Rough figures, taken from calculations and perturbed at random

According to approximate hybrid DFT (HSE06), S on O's site next to a vacancy of Hf in monoclinic HfO2 (P21/c) (remark: S_O–v_Hf can rearrange into a lower defect) has a transition level above valence band (-2/-4) of 3.38 eV.